# Output of a DFT surrogate for possibly hypothetical materials (not simulated directly)

crystal, space group, theory, electron effective mass [electron masses]
ZnBeSe2, I-42d, ML-r2SCAN+rVV10, 0.32
PtSe, #84, ML-HSE06 + spin-orbit coupling, 0.45